Neural-network predictions

non-crystalline silicon scandium yttrium oxynitride (Sc/(Si+Sc+Y) = 0.23, Y/(Si+Sc+Y) = 0.09, N/(N+O) = 0.4) by an ML model of a learned potential -> mass density (ρ) 3.19 g/cm^3
amorphous Te46Co54 at 2.662 g/cm³ by ML-r2SCAN+rVV10 (remark: a learned potential made the glass) -> ΔEf 0.14 eV/atom
LaAlO3(110) [Pm-3m]/LiBr(110) [Fm-3m] interface, fit 2 by ML-r2SCAN+rVV10 with HSE06 band edges -> Ev(LaAlO3) - Ev(LiBr) -0.41 eV
K2SnSb (P4mm) by ML-r2SCAN meta-GGA -> predicted bandgap 0.00 eV
junction between Si0.9375Ge0.0625 and Ge on a (110) Si substrate by ML-HSE06 + SOC (remark: this method failed a lab check) -> Ec(Ge) - Ec(Si0.9375Ge0.0625) 0.12 eV
Ag2GaSbSe4 (I-4, No. 82), Se vacancy by ML-HSE06 hybrid DFT (remark: further charges may be stable) -> (0/-1) defect level above the top of the valence band 0.88 eV
Ag8AuCs2MgSr2 (P-4m2, No. 115) by ML-r2SCAN meta-GGA -> formation energy -0.14 eV/atom
Bi2HfNiO6 (P21/c, No. 14) by ML-r2SCAN+U and HSE06 -> electronic dielectric constant 5.78
Nb3O26Sb8Sc (Ibam, No. 72) by ML-r2SCANh (remark: without LO-TO splitting) -> highest-frequency Γ mode without LO–TO splitting 871 cm⁻¹
amorphous Si44Sr41Mn15 oxynitride with 32% N by ML-r2SCAN meta-GGA (remark: a learned potential made the glass) -> formation energy E_f -2.42 eV/atom
Ga2Li2O8SiTi (P2221, No. 17), (110) facet by ML-r2SCAN meta-GGA -> valence band maximum below the vacuum level 6.69 eV
R-3m RbErO2(10-11) on Pmn21 Cu2ZnSiS4(010) by ML-r2SCAN+rVV10 with HSE06 band edges (remark: 4f levels left out) -> Ev(RbErO2) - Ev(Cu2ZnSiS4) -0.76 eV